Machine-learning estimates, not calculations

P63/mmc AlTi4N3(0001) on I4/mmm Bi2O2Te(103); ML-estimated r²SCAN+rVV10 (remark: this method failed a lab check: work of separation); work of separation: 3.59 J/m²
Fm-3m HfO2(110) on Pm-3m SrZrO3(110); ML-estimated r²SCAN+rVV10; work of separation: 1.75 J/m²
hexagonal LiPd(10-11) deposited on rhombohedral Al4C3(0001); ML-estimated r²SCAN+rVV10 (remark: this method failed a lab check: work of separation); work of separation: 1.57 J/m²
B2 NdZn(100) deposited on cubic Ni3Ge(100); ML-estimated r²SCAN+rVV10; work of separation: 4.03 J/m²
Pt(111)–B-terminated TaB2(0001) interface; ML-estimated r²SCAN+rVV10 (remark: this method has passed no lab check, and failed one on pairs that react); work of separation: 3.69 J/m²
Co2Si-type Ni2Ge(100) deposited on hexagonal YSi2(10-11); ML-estimated r²SCAN+rVV10; work of separation: 2.42 J/m²
cubic ThN(100) deposited on γ-Sr2GeSe4(100); ML-estimated r²SCAN+rVV10 (remark: this method failed a lab check: work of separation); work of separation: 1.36 J/m²
grossite CaAl4O7(100) deposited on zircon GdVO4(110); ML-estimated r²SCAN+rVV10; work of separation: 1.32 J/m²